{"formula": "tetragonal NiCa2N2(101) surface", "sg": "#139", "case": "from the bulk band edges", "xc": "ML-DFT-HSE06", "ionization potential [eV]": 2.86}